Machine-learning estimates for possibly hypothetical materials (not first-principles results).

| crystal | theory | interface energy [J/m²] |
|---|---|---|
| diamond(001) contacted by WB2 | ML-r2SCAN | 4.32 |
| In2AsP(001) contacted by Pd3B | ML-r2SCAN | 0.32 |
| Rh2Si on AlN(000-1) | ML-r2SCAN | 2.20 |
| InAlAs2(110) contacted by MoIr3 | ML-r2SCAN | 1.23 |
| InAlAs2(001) contacted by NbH2 | ML-r2SCAN | 0.99 |
| CdTe(001) contacted by Hf2Pd | ML-r2SCAN | 0.37 |
| InGaAs2(110) contacted by Ca2In | ML-r2SCAN | -1.04 |
| RuAl on CdZnTe2(001) | ML-r2SCAN | 1.03 |
| ZnTe(001) contacted by Yb3Ge5 | ML-r2SCAN | 0.02 |
| GaSb(001) contacted by Zn | ML-r2SCAN | 0.60 |
| Ga2AsSb(001) contacted by ScSn2 | ML-r2SCAN | 0.07 |
| Si(001) contacted by Ta3B4, with W segregated at the interface | ML-r2SCAN | 1.64 |
| Sr on AlN(10-10) | ML-r2SCAN | 1.43 |
| GaN(10-10) contacted by Pd3B | ML-r2SCAN | 1.35 |
| AlGaAs2(001) contacted by Nb3In | ML-r2SCAN | 0.52 |
| AlAs(110) contacted by Nb | ML-r2SCAN | 0.60 |
| CdSe(000-1) contacted by Rh2Si | ML-r2SCAN | 1.18 |
| InGaP2(110) contacted by Rh2Si | ML-r2SCAN | 0.68 |
| HfC on AlAs(001) | ML-r2SCAN | 1.11 |
| GaSb(001) contacted by Rh2Si | ML-r2SCAN | 0.77 |
| β-Ga2O3(001) contacted by V | ML-r2SCAN | -1.86 |
| GaN(0001) contacted by ScIn3 | ML-r2SCAN | 0.41 |
| Hf5Sn3 on c-BN(110) | ML-r2SCAN | 2.72 |
| ZnO(10-10) contacted by Zr2Cu | ML-r2SCAN | -3.79 |
| BeTe(001) contacted by ScGa | ML-r2SCAN | -0.25 |
| MoNi3 on AlN(000-1) | ML-r2SCAN | 2.63 |
| AlP(110) contacted by HfAl3 | ML-r2SCAN | 1.24 |
| AlSb(110) contacted by Ba | ML-r2SCAN | -1.94 |
| ZnTe(110) contacted by MoAl5 | ML-r2SCAN | 1.19 |
| Mo on H-terminated diamond(111) | ML-r2SCAN | 2.12 |
| BeTe(001) contacted by LaB6 | ML-r2SCAN | 0.88 |
| GaN(10-10) contacted by Hf2Si | ML-r2SCAN | -0.18 |